Calculated results with some random noise added

When a F atom occupying an O lattice site adjacent to a Hf atom occupying an Al lattice site in θ-aluminum(III) oxide is calculated with approximate HSE06, the transition level above valence band (-1/-2) is 6.15 eV. When a N-on-O antisite adjacent to a H interstitial in sinoite (disilicon dinitride oxide) is calculated with approximate HSE06, the transition level above valence band (0/-2) is 5.61 eV.